| Formula | Symmetry | System | Theory | Remark | Valence band maximum below the vacuum level [eV] |
|---|---|---|---|---|---|
| rhombohedral AsNa4S8Sc3(10-14) | #166 | from the bulk band edges | ML-r2SCAN | - | 5.09 |
| monoclinic Ca2O2S3Sb2(010) | #12 | from the bulk band edges | ML-r2SCAN | - | 4.04 |
| monoclinic Cu2S2Se2SnZn(100) | #5 | from the bulk band edges | ML-HSE06 | - | 5.34 |
| orthorhombic CGd2O5(001) | #62 | from the bulk band edges | ML-r2SCAN | - | 5.94 |
| orthorhombic In2SeTe2(010) | #44 | from the bulk band edges | ML-r²SCAN+rVV10 | - | 5.73 |
| tetragonal BaClMnP(100) | #129 | from the bulk band edges | ML-HSE06 | - | 4.18 |
| tetragonal AlGaMgSe4(103) | #82 | from the bulk band edges | ML-r²SCAN+rVV10 | - | 6.76 |
| monoclinic MgO6Sr2U(001) | #14 | from the bulk band edges | ML-HSE06 | - | 5.03 |
| monoclinic Ba4Ga2O7(100) | #14 | from the bulk band edges | ML-r2SCAN | - | 4.00 |
| monoclinic NaO5SiU(101) | #15 | from the bulk band edges | ML-HSE06 | - | 6.44 |
| orthorhombic NiSO4 (nickel sulfate) | #63 | (110) surface, from the bulk band edges | ML-HSE06 | - | 10.35 |
| trigonal Ba2BrHO(10-11) | #156 | from the bulk band edges | ML-HSE06 | - | 5.17 |
| monoclinic B6Ba3F2O11(101) | #4 | from the bulk band edges | ML-r²SCAN+U | - | 6.19 |
| Ba2AlRuO6 | R-3m | (0001) surface, from the bulk band edges | ML-r2SCAN | - | 3.78 |
| orthorhombic Nd3O7Tc(011) | #38 | from the bulk band edges | ML-HSE06 | 4f levels left out | 5.73 |
| triclinic BaCa2O9Zr3(001) | #2 | from the bulk band edges | ML-HSE06 | - | 5.73 |
| tetragonal S4SiTh(101) | #88 | from the bulk band edges | ML-HSE06 | - | 6.80 |
| CaLaB3O7 | P21 | (10-1) surface, from the bulk band edges | ML-HSE06 | - | 7.50 |
| Sr2GaTaO6 | I4/m | (110) surface, from the bulk band edges | ML-r²SCAN+U | - | 5.35 |
| rhombohedral Ac3AlO6(21-34) | #148 | from the bulk band edges | ML-r2SCAN | - | 4.14 |
| monoclinic P2Y(001) | #15 | from the bulk band edges | ML-r2SCAN | - | 4.48 |
| cubic Ba2HfO6Sn(311) | #225 | from the bulk band edges | ML-HSE06 | - | 6.17 |
| orthorhombic C2Ca3O5(001) | #71 | from the bulk band edges | ML-HSE06 | - | 5.29 |
| LaBi2O4I | P4/mmm | (102) surface, from the bulk band edges | ML-HSE06 | - | 6.02 |
| monoclinic DySe2 (dysprosium diselenide) | #12 | (13-1) surface, from the bulk band edges | ML-r2SCAN | 4f levels left out | 5.46 |
| trigonal Ca3S2Se(10-10) | #164 | from the bulk band edges | ML-r²SCAN+rVV10 | - | 4.56 |
| orthorhombic CrMg7N12Si2(100) | #44 | from the bulk band edges | ML-r2SCAN | - | 4.32 |
| orthorhombic As2FeK3(112) | #72 | from the bulk band edges | ML-HSE06 | - | 2.21 |
| orthorhombic As4Cd2Sn(001) | #62 | from the bulk band edges | ML-HSE06 | - | 4.86 |
| orthorhombic CdSb2(110) | #33 | from the bulk band edges | ML-r²SCAN+rVV10 | - | 4.65 |
| triclinic CaSiO3 (calcium metasilicate) | #2 | (100) surface, from the bulk band edges | ML-r2SCAN | - | 6.98 |
| monoclinic C14H8PdN5(100) | #15 | from the bulk band edges | ML-HSE06 | - | 6.07 |